| Crystal | Symmetry | Method | Remark | Result |
|---|---|---|---|---|
| a-Ge0.5Se0.41Ga0.07Si0.02 | - | ML-HSE06 | a learned potential made the glass | estimated bandgap without tail states 1.70 eV |
| La15Sc11Zn4P2O48 | P-1 | ML-HSE06 | - | high-frequency dielectric constant 4.24 |
| monolayer SnSe2 on Ag(111) | - | ML-r²SCAN+rVV10 | - | unrelaxed work of separation W_sep 1.04 J/m^2 |
| Ba2Pr2Si2O9 | C2 | ML-HSE06 | - | static k value 14.2 |
| Na(110) on La-ended La2SiO5(010) (X1 oxyorthosilicate structure) | - | ML-r²SCAN+rVV10 | this method failed a lab check | work of interfacial separation per unit area 0.57 J/m^2 |
| Fe6UO12 | R-3 | ML-r2SCAN | - | static k value 26.9 |
| interface between a-Zr0.9Mg0.1O1.9 and 3C-SiC | - | ML-r²SCAN with hybrid band edges | a learned potential made the glass; this method failed a lab check | electron barrier height 2.06 eV |
| Ni7In2GaN2 | P-6m2 | ML-r2SCAN | - | estimated band-gap energy 0.00 eV |